Rough figures, taken from calculations and perturbed at random

monoclinic HfO2 (space group No. 14), Nb-for-Hf substitution adjacent to the O vacancy by approximate DFT-HSE06 => E(0/+1) - E_VBM 4.1 eV